Q: What does ML-r2SCAN meta-GGA give for La3Ta on amorphous ZrO2 (remark: a learned potential made the glass; this method failed a lab check)?
A: The metal gate effective work function is 3.58 eV.

Task: estimate the ML-r2SCAN meta-GGA result for SrIrSi in I-42d.
Answer: ωp 3.31 eV

Q: What does ML-r2SCAN meta-GGA give for Hf0.57La0.43O1.21N0.38 glass (remark: a learned potential made the glass)?
A: The low-frequency dielectric constant is 23.6.

Q: What does ML-r²SCAN+rVV10 give for La2Hf2O7(110) (Fd-3m)/Zr3GeO8(101) (I-42m) (remark: this method failed a lab check)?
A: The separation work is 1.83 J/m2.